LiV₃Zr₃F₂₀ (P6₃/m) / ML-r²SCAN / distance to the next valence band of its spin 0.002 eV
Fr₄Ce₄Mn₃ZnS₁₂ (Cmcm) / ML-r²SCAN+rVV10 / distance to the next valence band of its spin 0.000 eV